Rough figures, taken from calculations and perturbed at random.

Based on approximate HSE06, the binding energy (positive if they attract) (between neutral defects) for substitutional scandium on the hafnium site neighboring substitutional titanium on the hafnium site in ferroelectric orthorhombic HfO₂ is estimated at about -0.04 eV.
We report the approximate r2SCAN segregation energy at the deepest site for Mn in Mo at 800 K as about -0.75 eV.
Turning to AlF₃(101̄4) on ScVO₄(101), the approximate r2SCAN+rVV10 with HSE06 band edges conduction offset (film less substrate) amounts to about 3.21 eV.
The approximate r2SCAN+rVV10 with HSE06 band edges number for the valence offset (film less substrate) of TiP₂S₆(100) on BeAl₂O₄(101) is 2.1 eV.
We consider the MoPt₂Si₃/AlAs(001) contact (remark: this method failed its lab check), for which the approximate r2SCAN with HSE06 band edges electron barrier is 1.3 eV.
Evaluating the vacancy formation energy for diffusion of rhodium-site platinum via rhodium vacancies in fcc Rh with approximate r2SCAN gives 1.47 eV.
The conduction offset (film less substrate) that approximate r2SCAN+rVV10 with HSE06 band edges assigns to NdOBr(001) on AlSb(100) (remark: 4f levels left out) is 1.75 eV.
Note on B in place of Ga at the interface of InAs on GaSb(001) (1.33×10¹⁴ per cm²): shift of the band offsets (InAs less GaSb) with approximate HSE06 is 0.02 eV.
Going by approximate HSE06, the binding energy (positive if they attract) (between neutral defects) for Mg on In's site next to Mo on In's site in bixbyite In2O3 (Ia-3) should be 2.45 eV.
Applied to substitutional zinc on the gallium site neighboring lithium at an interstitial site in zinc-blende GaAs, approximate HSE06 gives the binding energy (positive if they attract) (between neutral defects) as 1.51 eV.
If approximate r2SCAN+rVV10 with HSE06 band edges is used for a vertical MoSeTe/Mo₀.₅W₀.₅S₂ heterostructure of monolayers (remark: this method failed a lab check: barrier for holes), the resulting hole barrier from the lower sheet into the upper is about -1.20 eV.
Approximate HSE06 puts the segregation energy (from the interior of GaAs) for Sn incorporated on Ga or In sites at the In₀.₂₅Ga₀.₇₅As/GaAs(001) heterojunction interface (1.56×10¹⁴ cm⁻²) at about -0.06 eV.
